## MgAl2O4 (magnesium aluminate) in Pnma, no. 62, Li_Mg
ML-r2SCAN with HSE06 band edges results
remark: further charges may be stable
transition level ε(-/0) measured from the VBM: 1.3 eV

## Cu2In2Te3O in C2, O vacancy
ML-r2SCAN+rVV10 with HSE06 band edges results
remark: further charges may be stable
transition level ε(-/0) measured from the VBM: 0.6 eV